# A fitted model's guesses for possibly hypothetical materials

KMoO₂(PO₄) (Fddd, orthorhombic) was studied in ML-r2SCAN, where its conduction-band effective mass equals 5.5 m_e.
YbLa₂O₄F (P4/mmm, tetragonal) was studied in ML-r2SCAN, where its conduction-band effective mass equals 30 m_e.
Rb₄TlCl₅ (I4/m, tetragonal) was studied in ML-r2SCAN+rVV10, where its conduction-band effective mass equals 0.84 m_e.
Within ML-r2SCAN, ZrV₇Ir₇O₂₃ (R3, rhombohedral) is found to have a conduction-band effective mass of 10.2 m_e.
Within ML-r2SCAN, SrLa₂ZrN₄ (Cmcm, orthorhombic) is found to have a conduction-band effective mass of 0.55 m_e.
Within ML-r2SCAN+rVV10, KBaNbS₄ (C222₁, orthorhombic) is found to have a conduction-band effective mass of 1.12 m_e.
Within ML-r2SCAN, FrCsSi4O9 (P1) is found to have a conduction-band effective mass of 0.46 m_e.
BiMgCdInO6 (P21/c) was studied in ML-r2SCAN+U, where its conduction-band effective mass equals 0.254 m_e.
Within ML-r2SCAN+U+rVV10, Cr₂(SO₄)₃ (P2₁/c, monoclinic) is found to have a conduction-band effective mass of 7.2 m_e.
WMo₂Se₂S₄ (P3m1, trigonal) was studied in ML-r2SCAN+rVV10, where its conduction-band effective mass equals 0.57 m_e.
Within ML-r2SCAN+rVV10, CsNa₂InCl₆ (R3, rhombohedral) is found to have a conduction-band effective mass of 0.95 m_e.
C₁₄H₁₉N₂O₂ (Cc, monoclinic) was studied in ML-r2SCAN, where its conduction-band effective mass equals 10.1 m_e.